Task: estimate the ML-DFT (r2SCAN) result for a dilute Co solute in Cu (space group Fm-3m).
Answer: dissolution energy from the elemental solute 0.53 eV